Values estimated by a neural network

ML-r²SCAN shifted to the HSE06 gap gives tetragonal MgSeO₄ (I4₁/a, No. 88) a double refraction for 589 nm light of 0.033.

ML-r²SCAN+U shifted to the HSE06 gap gives monoclinic NaSrIO₄ (P2₁/m, No. 11) a double refraction for 589 nm light of 0.123.